This document contains no calculations or measurements, only machine-learned estimates of what each named method would give. Some random noise has been added.

The estimated r2SCAN+rVV10 value of the impurity-modified work of separation for an overlayer of Ti(0001) on Sr-terminated SrHfO3(010) with an amount of hydrogen equivalent to 0.68 ML at the buried interface (remark: this method failed a lab check: a work of adhesion's change between two substrates) is 1.6 J m-2.
Within estimated r2SCAN, the relaxed adhesion energy (work per area to split the interface, minimized over which surface keeps the impurity) for an overlayer of Mo(110) on LaOCl(001) with sulfur at an areal density of 3.6 nm^-2 at the buried interface (remark: not checked against measurements) comes to 0.0 J m-2.
For the film-substrate work of separation (including relaxation, with the impurity remaining on the surface where it is more stable) for the Sn(100)/β-silicon nitride-type Si3N4(0001) junction incorporating carbon at 5.3 atoms per nm² (remark: not checked against measurements), the estimated r2SCAN value is about 0.46 J m-2.
Based on estimated r2SCAN+rVV10, the work of separation (relaxed, with the impurity staying on whichever surface gives the lower energy) for In(101)/tetragonal zirconia-type ZrO2(001) with 0.71 ML of chlorine between film and substrate (remark: this method failed a lab check: a work of adhesion's change between two substrates) is estimated at about 0.84 J m-2.
The estimated r2SCAN functional places the relaxed work of separation (impurity left on the energetically preferred surface) for the Ga(010)/ThO2(110) interface with 1.00 ML of boron (remark: not checked against measurements) at about 1.1 J m-2.
